Surrogate-model predictions

estimated HSE06 predicts that a fluorine interstitial beside sodium in place of one gallium atom in wurtzite GaN has a binding energy at E_F = the valence band's top of 1.49 eV.

estimated HSE06 predicts that Cd on Hf's site next to Te on O's site in monoclinic HfO2 [P21/c] has an energy gain upon Cd_Hf(-2) + Te_O(+2) → Cd_Hf–Te_O(0) of 2.17 eV.

estimated HSE06 predicts that In on Al's site next to Mg on Al's site in corundum (Al2O3) has a neutral-state association energy of 0.16 eV.

ML-predicted HSE06 predicts that C in place of one Si atom next to an I_Si substitution in beta-SiC has a binding energy (positive if they attract) (C_Si(0) + I_Si(+2) → C_Si–I_Si(+2)) of 0.53 eV.